According to ML-r2SCAN+rVV10, amorphous In₂O₃-SnO₂-Nb₂O₅ (molar ratio 31.8:48.5:19.7) (remark: a learned potential made the glass) has a Young's modulus of 107 GPa. At the ML-r2SCAN with HSE06 band edges level, an As dopant on a Se site (AsSe) in Sc1 Se2 in C2/m, No. 12 (remark: further charges may be stable) shows a transition level above valence band (0/-1) of 0.66 eV.